Estimates, from a fitted model

# ML-estimated Poisson's ratio; ML-estimated atomic volume [Å^3]; ML-estimated Debye characteristic temperature [K]; ML-estimated energy of formation [eV per atom]; ML-estimated thermal conductivity [W m⁻¹ K⁻¹]
Sc₀.₉Nb₀.₁Si₂ = 0.20 16.00 589 -0.57 25.2
C7 F4 Sb3 Tb6 = 0.29 17.93 260 -1.54 3.35
CdTiNi2Sb2 = 0.30 18.49 299 -0.46 3.02
Hf2N (space group P-31m) = 0.27 15.38 344 -1.38 21.1
C1 In4 = 0.31 22.8 189 0.20 17.5
Ba0.42Ni4Sb10.19Sn1.81 = 0.27 23.1 254 -0.25 12.0
Ti₃Si₀.₆Ge₀.₄C₂ = 0.20 12.08 740 -0.90 32.5
Ti₀.₂Sn₀.₈O₂ = 0.29 11.54 581 -2.20 16.3
B1 Br2 H8 Na1 = 0.30 13.17 227 -0.44 1.19
Mo2 Rb3 (space group C2/c, monoclinic) = 0.31 46.5 99.9 0.35 6.5
N2 Na8 Te1 = 0.24 21.4 309 -0.38 1.81
Ba0.92Ni4Sb11.54Sn0.46 = 0.27 23.5 258 -0.29 11.3
Mg₂H₂CO₅ (space group Imm2, orthorhombic) = 0.27 9.24 580 -2.13 3.83
Mg₀.₅₄Zn₀.₄₆ = 0.27 18.24 354 -0.11 58
C1 Ge1 Mn2 (space group P6₃/mmc, hexagonal) = 0.27 11.31 454 -0.14 14.3
B3 Hf2 N2 Ti3 (space group Fm3̄m, cubic) = 0.19 11.14 646 -1.35 38.4
Fe2 Gd2 O7 Sr1 = 0.30 12.50 440 -2.90 3.47
Ag2S0.9Se0.1 = 0.42 19.35 146 -0.12 0.272
N2 O12 Pb6 Sr3 = 0.30 17.75 201 -1.47 1.02
Co2Rh2Pt3 = 0.31 13.68 330 -0.06 48.5
Na₀.₉₆Bi₀.₀₄Sn = 0.29 30.3 187 -0.25 0.91
O5 Si1 Sm2 = 0.26 13.66 423 -3.68 2.75
Ag3VTe4 = 0.32 30.1 129 -0.17 0.82
Si4 Zr5 = 0.23 18.07 455 -1.00 17.0